# Properties predicted by machine learning for real and hypothetical materials

Formula, Space group, Functional, Remark, Result
3C-SiC–amorphous Ge0.6Mg0.4O1.6 interface, -, ML-r²SCAN with hybrid band edges, a learned potential made the glass; this method failed a lab check, "conduction band offset (CBO, barrier for electrons) 1.30 eV"
ZnSb2O3Br2, P-1, ML-r²SCAN+rVV10, -, estimated energy gap 3.10 eV
amorphous Mg44P29Sr27 oxide, -, ML-r²SCAN with HSE06's shift, a learned potential made the glass; this method failed a lab check, estimated Tauc band gap 5.76 eV
SrCN2(01-12)/TiNiSn(110) heterojunction, -, ML-r²SCAN+rVV10 with HSE06 band edges, -, valence band offset E_v(SrCN2) − E_v(TiNiSn) -2.58 eV